A fitted model's guesses for possibly hypothetical materials.

GdB2 deposited on 6H-SiC (0001)
functional: ML-r²SCAN with HSE06 band edges
remark: this method failed a lab check; 4f levels left out
barrier height ΦBn: 1.1 eV

YSb on AlGaN2(0001)
functional: ML-r²SCAN with HSE06 band edges
remark: this method failed a lab check
barrier height ΦBn: 1.4 eV

Zr2Cu deposited on 4H-SiC (0001)
functional: ML-r²SCAN with HSE06 band edges
remark: this method failed a lab check
barrier height ΦBn: 1.2 eV

PdCoO2 deposited on β-Ga2O3 (001)
functional: ML-r²SCAN with HSE06 band edges
remark: this method failed a lab check
barrier height ΦBn: 1.7 eV

TaSn2 deposited on GaAs (110)
functional: ML-r²SCAN with HSE06 band edges
remark: this method failed a lab check
barrier height ΦBn: 0.8 eV

Ta2B on Si(001)
functional: ML-r²SCAN with HSE06 band edges
remark: this method failed a lab check
barrier height ΦBn: 0.4 eV

Pt3Sn deposited on diamond (111)
functional: ML-r²SCAN with HSE06 band edges
remark: this method failed a lab check
barrier height ΦBn: 4.2 eV

Ni4B3 deposited on 6H-SiC (000-1)
functional: ML-r²SCAN with HSE06 band edges
remark: this method failed a lab check
barrier height ΦBn: 1.0 eV

CuGa2 deposited on Si (111)
functional: ML-r²SCAN with HSE06 band edges
remark: this method failed a lab check
barrier height ΦBn: 0.7 eV

Mg5Ga2 on GaN(000-1)
functional: ML-r²SCAN with HSE06 band edges
remark: this method failed a lab check
barrier height ΦBn: 0.5 eV

ErGa3 deposited on β-Ga2O3 (100)
functional: ML-r²SCAN with HSE06 band edges
remark: this method failed a lab check; 4f levels left out
barrier height ΦBn: 0.0 eV

ZrGa2 deposited on 4H-SiC (0001)
functional: ML-r²SCAN with HSE06 band edges
remark: this method failed a lab check
barrier height ΦBn: 1.2 eV